Task: estimate the ML-r2SCAN+rVV10 result for a-Ge0.53Nb0.38Ta0.09O2.235 (remark: a learned potential made the glass).
Answer: E 56 GPa